ML-r²SCAN gives CrScO4Br (space group C2/m) a r2SCAN gap without the coupling of 1.16 eV.

ML-r²SCAN gives H14PbC12I4Br2N2 (space group P21/c) a r2SCAN gap without the coupling of 2.29 eV.

ML-r²SCAN gives C10H22RhIr (space group P-1) a r2SCAN gap without the coupling of 2.42 eV.

ML-r²SCAN predicts that Ta2NpLa6Ge3N15 (space group Cmcm) has a r2SCAN gap without the coupling of 0.79 eV.

ML-r²SCAN gives Al7K3S12 (space group P21) a r2SCAN gap without the coupling of 3.84 eV.

ML-r²SCAN predicts that KYZnBr6 (space group P-31c) has a r2SCAN gap without the coupling of 4.10 eV.

ML-r²SCAN predicts that Ta2CaBaH14 (space group C2/c) has a r2SCAN gap without the coupling of 2.85 eV.

ML-r²SCAN predicts that AuFr4HCl2 (space group P2/m) has a r2SCAN gap without the coupling of 2.70 eV.

ML-r²SCAN gives C16H16As2O4 (space group P-1) a r2SCAN gap without the coupling of 3.45 eV.

ML-r²SCAN predicts that Ge2Sb2O5 (space group Pnma) has a r2SCAN gap without the coupling of 2.00 eV.

ML-r²SCAN predicts that CsPaV2O8 (space group P-3m1) has a r2SCAN gap without the coupling of 3.45 eV.

ML-r²SCAN gives TlRb2SbBr6 (space group Fm-3m) a r2SCAN gap without the coupling of 1.14 eV.

ML-r²SCAN gives CrZrO8S (space group P1) a r2SCAN gap without the coupling of 2.42 eV.

ML-r²SCAN predicts that HfZnCu2O4 (space group I-42m) has a r2SCAN gap without the coupling of 0.70 eV.

ML-r²SCAN predicts that Y3(TeO3)4F (space group P63) has a r2SCAN gap without the coupling of 4.32 eV.

ML-r²SCAN gives NbNaO3 (space group Pm-3m) a r2SCAN gap without the coupling of 2.10 eV.

ML-r²SCAN predicts that BaAs2F8 (space group Aea2) has a r2SCAN gap without the coupling of 5.68 eV.

ML-r²SCAN predicts that Sn2AlCsF8 (space group P-1) has a r2SCAN gap without the coupling of 4.33 eV.

ML-r²SCAN predicts that Nb2Zn3Se8 (space group P-4n2) has a r2SCAN gap without the coupling of 0.94 eV.

ML-r²SCAN gives SrAlTi5O2N7 (space group P1) a r2SCAN gap without the coupling of 1.63 eV.

ML-r²SCAN gives K3AgO2 (space group R-3m) a r2SCAN gap without the coupling of 2.14 eV.

ML-r²SCAN predicts that C5H4O2Cr3 (space group P21/c) has a r2SCAN gap without the coupling of 0.97 eV.

ML-r²SCAN predicts that RbPaMoO6 (space group Imma) has a r2SCAN gap without the coupling of 2.03 eV.

ML-r²SCAN predicts that Ge5H5Br2N3 (space group Pbcn) has a r2SCAN gap without the coupling of 2.52 eV.

ML-r²SCAN gives Ag2SiTe3 (space group P21/c) a r2SCAN gap without the coupling of 0.88 eV.

ML-r²SCAN predicts that MgPtI2F2 (space group P-3m1) has a r2SCAN gap without the coupling of 0.88 eV.

ML-r²SCAN gives LiNa2BN2 (space group C2/m) a r2SCAN gap without the coupling of 2.97 eV.

ML-r²SCAN predicts that Zn2O5Se (space group C2/m) has a r2SCAN gap without the coupling of 2.45 eV.

ML-r²SCAN gives NaCdZn2(BO3)2F (space group P-31c) a r2SCAN gap without the coupling of 3.25 eV.

ML-r²SCAN gives GaHF2 (space group I4/mcm) a r2SCAN gap without the coupling of 4.54 eV.

ML-r²SCAN predicts that Mo3MgNa3As5S7 (space group R3m) has a r2SCAN gap without the coupling of 1.23 eV.

ML-r²SCAN predicts that NbSr2LaN4 (space group Pmn21) has a r2SCAN gap without the coupling of 2.18 eV.